Estimates for ideal, clean interfaces

When tetragonal manganese dioxide (101) covered by orthorhombic SrSn(010) is calculated with ML-predicted r2SCAN+rVV10 (remark: this method failed a lab check: work of separation), the work of separation is 2 J/m².
When Fm-3m Ag(100) on C2/m Pt3Si(110) is calculated with ML-predicted r2SCAN+rVV10, the work of separation is 2.7 J/m².
When Fddd BaAu2P4(001) on Pna21 CdP2(100) is calculated with ML-predicted r2SCAN+rVV10, the work of separation is 1 J/m².
We ran ML-predicted r2SCAN+rVV10 on hexagonal tungsten mononitride (0001) covered by tetragonal molybdenum disilicide (110) and found that its work of separation is 5.3 J/m².
When tetragonal tantalum phosphide (001) covered by hexagonal beryllium(0001) is calculated with ML-predicted r2SCAN+rVV10, the work of separation is 4.4 J/m².
When cubic barium stannate (100) covered by cubic Ir3Ge7(110) is calculated with ML-predicted r2SCAN+rVV10 (remark: this method failed a lab check: work of separation), the work of separation is 1.4 J/m².
When tetragonal zirconia(101) covered by orthorhombic barium carbonate (001) is calculated with ML-predicted r2SCAN+rVV10, the work of separation is 0.5 J/m².
We ran ML-predicted r2SCAN+rVV10 on Pm-3m TiRu(110) on R-3m B6As(10-11) (remark: this method failed a lab check: work of separation) and found that its work of separation is 4.6 J/m².
When orthorhombic potassium niobate (100) covered by pyrite-type copper disulfide (100) is calculated with ML-predicted r2SCAN+rVV10 (remark: this method failed a lab check: work of separation), the work of separation is 0.4 J/m².
When hexagonal vanadium aluminum carbide (0001) covered by tetragonal Ta2Ni(101) is calculated with ML-predicted r2SCAN+rVV10, the work of separation is 5.1 J/m².
When P-3m1 Ta2C(0001) on P-4m2 AlGaAs2(001) [zincblende (100)] is calculated with ML-predicted r2SCAN+rVV10 (remark: this method failed a lab check: work of separation), the work of separation is 2.6 J/m².
We ran ML-predicted r2SCAN+rVV10 on cubic osmium monosilicide (100) covered by trigonal ThCu2P2(0001) and found that its work of separation is 2.5 J/m².
We ran ML-predicted r2SCAN+rVV10 on P-31c Ti6O(10-10) on Fddd TiSi2(111) and found that its work of separation is 4.2 J/m².
When tetragonal ditantalum boride (001) covered by tetragonal titanium aluminide (110) is calculated with ML-predicted r2SCAN+rVV10, the work of separation is 4.5 J/m².
We ran ML-predicted r2SCAN+rVV10 on P-3m1 CaZn2As2(0001) on C2/m ZnV2O6(201) and found that its work of separation is 0.7 J/m².
When monoclinic Pd5B2(201) covered by cubic hafnium nitride (100) is calculated with ML-predicted r2SCAN+rVV10, the work of separation is 3 J/m².
We ran ML-predicted r2SCAN+rVV10 on rhombohedral AgScO2(11-20) covered by rhombohedral magnesium cyanamide (01-12) and found that its work of separation is 1.1 J/m².
When cubic magnesium germanide (110) covered by cubic LaMg2(100) is calculated with ML-predicted r2SCAN+rVV10 (remark: this method failed a lab check: work of separation), the work of separation is 1.6 J/m².
We ran ML-predicted r2SCAN+rVV10 on trigonal neodymium oxysulfide (0001) covered by fcc platinum(100) (remark: this method failed a lab check: work of separation) and found that its work of separation is 1.7 J/m².
We ran ML-predicted r2SCAN+rVV10 on P63/mmc SrCuAs(0001) on Fm-3m PbS(100) and found that its work of separation is 0.7 J/m².
When cubic aluminum phosphide (110) covered by L12 NbIr3(110) is calculated with ML-predicted r2SCAN+rVV10 (remark: this method failed a lab check: work of separation), the work of separation is 3.9 J/m².
We ran ML-predicted r2SCAN+rVV10 on hexagonal palladium silicide (0001) covered by hexagonal molybdenum monocarbide (11-20) and found that its work of separation is 3.4 J/m².
When antifluorite potassium sulfide (111) covered by cubic strontium selenide (100) is calculated with ML-predicted r2SCAN+rVV10, the work of separation is 0.3 J/m².
When tetragonal Th2N2Te(101) covered by monoclinic ditellurium pentoxide (100) is calculated with ML-predicted r2SCAN+rVV10, the work of separation is 2 J/m².